Estimates from a network trained on simulations

- La<sub>0.6</sub>Si<sub>0.25</sub>Al<sub>0.15</sub>O<sub>1.625</sub> glass: ML-r2SCAN+rVV10 (remark: a learned potential made the glass) Young's modulus 82 GPa
- TmScHgTl in F-43m, cubic, paired Hg-on-Tl and Tl-on-Hg antisites, charge: 0: ML-r2SCAN defect formation energy E<sub>form</sub> of a closely spaced antisite pair -0.06 eV